Surrogate-model predictions

Compound, Theory, Remark, Work of separation [J m⁻²]
Pnma IrSi(010) on P63/mmc Er(10-10), estimated r2SCAN+rVV10, -, 4.02
Al3Sc (111) deposited on tantalum(V) nitride (110), estimated r2SCAN+rVV10, this method failed its lab check, 1.74
indium niobate (110) [P2/c] grown on zinc metatitanate (10-14) [R-3], estimated r2SCAN+rVV10, -, 1.69
Pnma SnS(100) on F-43m ScNiBi(110), estimated r2SCAN+rVV10, -, 0.97
nickel monoaluminide (110) [Pm-3m] grown on AgCd2GaS4 (010) [Pmn21], estimated r2SCAN+rVV10, this method failed a lab check: work of separation, 1.18
niobium monoboride (111) [Cmcm] grown on Nb4AlC3 (0001) [P63/mmc], estimated r2SCAN+rVV10, -, 5.04
titanium aluminide (110) [P4/mmm] grown on SrHg (111) [Pm-3m], estimated r2SCAN+rVV10, -, 1.68
Co2AlSi2 (11-20) [P-3m1] grown on silver thiophosphate (100) [Pmn21], estimated r2SCAN+rVV10, this method failed a lab check: work of separation, 1.06